Surrogate-model predictions

We ran ML-r2SCAN+rVV10 on NaErS2(10-14) on Ga2AsP(001) [zincblende (100)] and found that its work of separation (WoS) is 0.9 J/m2.
When Zn(0001) on tetragonal YSi2(001) is calculated with ML-r2SCAN+rVV10, the work of separation (WoS) is 1.5 J/m2.
We ran ML-r2SCAN+rVV10 on NbIr(100) on Ir(110) and found that its work of separation (WoS) is 5.7 J/m2.
We ran ML-r2SCAN+rVV10 on AuSn4(001) on Ni3C(01-12) and found that its work of separation (WoS) is 3.1 J/m2.
When R-3m Bi(0001) on Pm-3m CsCl(110) is calculated with ML-r2SCAN+rVV10 (remark: this method failed a lab check: work of separation), the work of separation (WoS) is 0.2 J/m2.
We ran ML-r2SCAN+rVV10 on LaPd3(111) on HoTl(111) and found that its work of separation (WoS) is 2.3 J/m2.
When RbGeI3(100) on orthorhombic BaTiO3(100) is calculated with ML-r2SCAN+rVV10, the work of separation (WoS) is 0.6 J/m2.
We ran ML-r2SCAN+rVV10 on Fm-3m YH2(111) on P-6m2 MoP(10-11) and found that its work of separation (WoS) is 2.5 J/m2.
We ran ML-r2SCAN+rVV10 on Ta2C(10-10) on Pt2B(10-10) and found that its work of separation (WoS) is 5.5 J/m2.
We ran ML-r2SCAN+rVV10 on PtGe2(110) on Rb2O(110) (remark: this method failed a lab check: work of separation) and found that its work of separation (WoS) is 1 J/m2.
We ran ML-r2SCAN+rVV10 on bcc W(111) on AlB2(10-11) and found that its work of separation (WoS) is 4 J/m2.
We ran ML-r2SCAN+rVV10 on P63/mmc Mg(0001) on C2/m In2Si2O7(110) (remark: this method failed a lab check: work of separation) and found that its work of separation (WoS) is 1.9 J/m2.
When Hf2Te(001) on Ba3SiO5(001) is calculated with ML-r2SCAN+rVV10 (remark: this method failed a lab check: work of separation), the work of separation (WoS) is 1.3 J/m2.
We ran ML-r2SCAN+rVV10 on Pmmn Cu3Al(021) on Im-3m Mo(110) and found that its work of separation (WoS) is 3.8 J/m2.
We ran ML-r2SCAN+rVV10 on Pm-3m Na3OCl(100) on I-42d CdSnAs2(100) and found that its work of separation (WoS) is 0.6 J/m2.
When Cmcm BaPd(010) on Im-3m Na(110) is calculated with ML-r2SCAN+rVV10, the work of separation (WoS) is 0.4 J/m2.
We ran ML-r2SCAN+rVV10 on Cu(111) on Pt2Si(101) and found that its work of separation (WoS) is 2.9 J/m2.
We ran ML-r2SCAN+rVV10 on ZrSi2(021) on PbF2(111) (remark: this method failed a lab check: work of separation) and found that its work of separation (WoS) is 0.8 J/m2.
When NbC(100) on Ti3AlC(100) is calculated with ML-r2SCAN+rVV10, the work of separation (WoS) is 2.8 J/m2.
We ran ML-r2SCAN+rVV10 on NdCd(100) on Sn(110) and found that its work of separation (WoS) is 2.2 J/m2.
We ran ML-r2SCAN+rVV10 on BaMoO3(100) on TiTc(100) and found that its work of separation (WoS) is 3.2 J/m2.
When LaH2(111) on Hf2Ge(112) is calculated with ML-r2SCAN+rVV10, the work of separation (WoS) is 2 J/m2.
When BaCO3(001) on ZrS3(001) is calculated with ML-r2SCAN+rVV10, the work of separation (WoS) is 0.3 J/m2.
When LaPb3(111) on YGe3(001) is calculated with ML-r2SCAN+rVV10, the work of separation (WoS) is 1.4 J/m2.